33.3Al2O3-45.3ZrO2-21.3CaO glass (mol%) by ML-r2SCAN+rVV10 (remark: a learned potential made the glass) -> mass density ρm 3.97 g/cm³
Zr0.53Sr0.44Si0.03O0.863N0.465 glass by ML-r2SCAN+rVV10 (remark: a learned potential made the glass) -> mass density ρm 4.83 g/cm³
81.1HfO2-13.7SrO-5.3Lu2O3 glass (mol%) by ML-r2SCAN+rVV10 (remark: a learned potential made the glass) -> mass density ρm 8.74 g/cm³
glassy Co64Al23Ta6Cr7 by ML-r²SCAN (remark: a learned potential made the glass) -> mass density ρm 7.99 g/cm³
amorphous Al53Hf27Ti20 oxide by ML-r2SCAN+rVV10 (remark: a learned potential made the glass) -> mass density ρm 5.41 g/cm³
50Sc2O3-26Nb2O5-16.3Ta2O5-7.7SiO2 glass (mol%) by ML-r2SCAN+rVV10 (remark: a learned potential made the glass) -> mass density ρm 4.95 g/cm³
19.9Nb2O5-37TeO2-17.1Sc2O3-26TiO2 glass (mol%) by ML-r2SCAN+rVV10 (remark: a learned potential made the glass) -> mass density ρm 4.62 g/cm³
amorphous As4P3Se79S14 by ML-r2SCAN+rVV10 (remark: a learned potential made the glass) -> mass density ρm 3.86 g/cm³
amorphous Si61Zr30Fe9 oxide by ML-r2SCAN+rVV10 (remark: a learned potential made the glass) -> mass density ρm 3.28 g/cm³
amorphous As29Sb16Y8Se47 by ML-r2SCAN+rVV10 (remark: a learned potential made the glass) -> mass density ρm 4.94 g/cm³
amorphous Ni95N5 by ML-r²SCAN (remark: a learned potential made the glass) -> mass density ρm 8.80 g/cm³
As18Se42Sb31Ge9 glass by ML-r2SCAN+rVV10 (remark: a learned potential made the glass) -> mass density ρm 5.11 g/cm³